Surrogate-model predictions

crystal & theory & remark & result \\
\hline
P6/mmm MgB2(0001) on I4/mmm Gd2BiO2(103) & ML-predicted r2SCAN+rVV10 & - & work of separation per unit area 2.25 J/m^2 \\
R-3m Y$_2$C(0001)/C2/m TaAs$_2$(10-1) interface & ML-predicted r2SCAN+rVV10 & - & work of separation per unit area 2.71 J/m^2 \\
Ta(110) coating on TaSi$_2$(0001) & ML-predicted r2SCAN+rVV10 & this method has passed no lab check, and failed one on pairs that react & interface separation energy 5.26 J/m^2 \\
Pm-3m ScAl$_3$(110)/P4/mmm TiAlN$_2$(001) [rock salt (100)] interface & ML-predicted r2SCAN+rVV10 & - & work of separation per unit area 2.19 J/m^2 \\